Estimates for ideal, clean interfaces

film of hexagonal Ru(10-10) on B1 TbTe(100) by ML-r²SCAN+rVV10 => work of separation W_sep 2.8 J/m2
I-42d CuBS2(101) on Ibam Ba2ZnSb2(010) by ML-r²SCAN+rVV10 => work of separation W_sep 1.1 J/m2